1. film of crystalline Ru3WN4 on ZrO2: ML-r²SCAN (remark: a learned potential made the glass) unrelaxed work of separation 2.08 J/m²